Estimated by a model fitted to DFT

crystal, system, theory, remark, +1/0 level relative to the VBM [eV]
polar orthorhombic HfO2, La_Hf substitutional defect with Fe at an interstitial site as its nearest neighbour, estimated HSE06, shallow levels aren't counted, 2.84